Estimates for ideal, clean interfaces

With surrogate r²SCAN+rVV10, we obtain for hexagonal AlB₂ (0001) grown on cubic FeCo (110) a work of separation W_sep of 4.3 J m-2.